Neural-network predictions for materials that may not exist (not calculations)

When tetragonal neodymium oxybromide (001) contacted by cubic platinum (100) is calculated with ML-r2SCAN+rVV10 with HSE06 band edges (remark: this method failed a lab check; 4f levels left out), the Φ_Bn is 2.40 eV.
We ran ML-r2SCAN+rVV10 with HSE06 band edges on rhombohedral boron (10-11) contacted by hexagonal magnesium (10-11), coincidence cell 2 (remark: this method failed a lab check) and found that its Φ_Bn is 1.31 eV.
We ran ML-r2SCAN+rVV10 with HSE06 band edges on tetragonal zinc silicon arsenide (110) contacted by hexagonal zirconium (0001) (remark: this method failed a lab check) and found that its Φ_Bn is 0.83 eV.
When P63/mmc C(0001) on P-3m1 Er2O2Se(0001) is calculated with ML-r2SCAN+rVV10 with HSE06 band edges (remark: this method failed a lab check; 4f levels left out), the Φ_Bn is 2.53 eV.
When P4/mmm TiAl(101) on P-4m2 Ga2AsP(100) [zincblende (110)] is calculated with ML-r2SCAN+rVV10 with HSE06 band edges (remark: this method failed a lab check), the Φ_Bn is 0.81 eV.
We ran ML-r2SCAN+rVV10 with HSE06 band edges on cubic holmium oxide (100) contacted by hexagonal palladium monotelluride (0001) (remark: this method failed a lab check; 4f levels left out) and found that its Φ_Bn is 2.57 eV.
When cubic beryllium selenide (111)A contacted by orthorhombic ruthenium diboride (110) is calculated with ML-r2SCAN+rVV10 with HSE06 band edges (remark: this method failed a lab check), the Φ_Bn is 1.70 eV.
We ran ML-r2SCAN+rVV10 with HSE06 band edges on tetragonal Si3Ge (112) [diamond structure (110)] contacted by hexagonal niobium nitride (10-10) (remark: this method failed a lab check) and found that its Φ_Bn is 0.18 eV.